formula	symmetry	method	result
Ca2CuGe6	Amm2	ML-r2SCAN	ρ_calc 5.16 g/cc
MgMnIrIn	P4mm	ML-r2SCAN	633 nm reflectance 55.4 %
CaRh2O4	Fd-3m	ML-HSE06	electronic polarisability 11.9 Å³ per formula unit
La2In3Cl5O14	Imm2	ML-HSE06	electronic polarisability 43.6 Å³ per formula unit
Ca9Sn3B7Te22	R32	ML-r2SCAN and r2SCAN+rVV10	index of refraction 2.91
CaNi2Sb2	I4/mmm	ML-r2SCAN	density of states at the Fermi energy including spin-orbit interaction 0.441 per eV per atom
Ca2Ge2Si	P4/mbm	ML-r2SCAN+rVV10	reflectivity at the bottom of the spectral dip 43.4 %
V12ReOs3	P4/mmm	ML-r2SCAN	density of electronic states at ε_F 0.554 per eV per atom
Rb2TlZn2F7	I4/mmm	ML-r2SCAN	elastic constant C11 94 GPa
BaPb2Sn3	Pm-3m	ML-r2SCAN	imaginary dielectric function ε_2 (interband only) at 1.5 eV 31.9
lithium triniobate	P21/c	ML-r2SCAN	lattice vibrational free energy at 50 K 70.4 meV per atom
Sc3In4As3Pt10S21	Pna21	ML-r2SCAN	largest effective e_31 of a substrate-clamped film 0.264 C m⁻²